compound & space group & functional & remark & result \\
\hline
LuBiTe3 & R3m & ML-r2SCAN+rVV10 & - & electron effective mass 0.6 m₀ \\
amorphous SiO2/HfO2 gate stack with 50% Ce–50% Ra oxide dipole layer & - & ML-DFT-r2SCAN & a learned potential made the glass; this method failed a lab check; the HfO2 is largely crystalline & V_t shift -0.74 V \\